Surrogate-model predictions

AlGa3N4 (010) (Cm) [wurtzite (11-20)] grown on Sr2Sn (100) (Pnma) / ML-estimated r²SCAN+rVV10 / interface separation energy 1.2 J m⁻²
P42/nmc ZrO2(001) on P63mc InN(10-10) / ML-estimated r²SCAN+rVV10 / interface separation energy 1.3 J m⁻²
AlTi4N3 (0001) (P63/mmc) grown on Sr4P2O (001) (I4/mmm) / ML-estimated r²SCAN+rVV10 (remark: this method failed a lab check: work of separation) / interface separation energy 1.4 J m⁻²
tantalum diboride (0001) (P6/mmm) grown on niobium arsenide (101) (I41md) / ML-estimated r²SCAN+rVV10 / interface separation energy 4.2 J m⁻²
C2/m Ni3Sn4(20-1) on P4/mbm YB4(100) / ML-estimated r²SCAN+rVV10 / interface separation energy 2.6 J m⁻²
tungsten (110)/wurtzite-structured gallium nitride (11−20) interface / ML-estimated r²SCAN+rVV10 (remark: this method failed its lab check) / work of interfacial separation per unit area 3.1 J m⁻²
P-62m Pt2Ge(10-10) on I-42d CdGeAs2(110) / ML-estimated r²SCAN+rVV10 (remark: this method failed a lab check: work of separation) / interface separation energy 1.9 J m⁻²
tantalum hemicarbide (01-11) (P-3m1) grown on tantalum nitride (11-20) (P-6m2) / ML-estimated r²SCAN+rVV10 / interface separation energy 3.6 J m⁻²